Calculated results with some random noise added

When a single Ca atom replacing Ga directly beside one Ca atom in place of a host Ga atom in wurtzite GaN is calculated with approximate HSE06 (remark: the host may rearrange around Ca_Ga–Ca_Ga(+1)), the transition level above valence band (+1/-1) is 0.4 eV.